{"formula": "orthorhombic Cu₃NbSe₂S₂", "sg": "Cmm2", "case": "Mg-on-Cu substitution (Mg_Cu)", "xc": "ML-r2SCAN with HSE06 band edges", "remark": "further charges may be stable", "transition level above valence band (+1/0) [eV]": 1.62}
{"formula": "glassy Ge₀.₂₅Se₀.₆₈S₀.₀₇", "xc": "ML-r2SCAN+rVV10", "remark": "a learned potential made the glass", "formation energy [eV/atom]": -0.14}
{"formula": "glassy ZrMgHfOxNy (Zr:Mg:Hf = 53:33:14, O:N = 87:13)", "xc": "ML-r2SCAN+rVV10", "remark": "a learned potential made the glass", "formation energy [eV/atom]": -3.19}
{"formula": "LaGa3", "sg": "P63/mmc", "case": "(30-31) surface", "xc": "ML-r2SCAN", "surface energy [J/m2]": 0.99}
{"formula": "Al (001)/PbF₂ (111)", "xc": "ML-r2SCAN+rVV10 with HSE06 band edges", "electron barrier [eV]": 1.80}
{"formula": "W (110)/YB-terminated YB₂ (112̄1)", "xc": "ML-r2SCAN+rVV10", "remark": "this method failed a lab check", "work of separation [J/m²]": 3.94}
{"formula": "monoclinic Fe₂CoRu₄Pt₂C₃", "sg": "C2/m", "xc": "ML-r2SCAN", "phonon-limited resistivity at 300 K [μΩ cm]": 56}
{"formula": "monolayer WSSe (S side down) on Y(0001)", "xc": "ML-r2SCAN+rVV10", "unrelaxed work of separation [J/m²]": 2.24}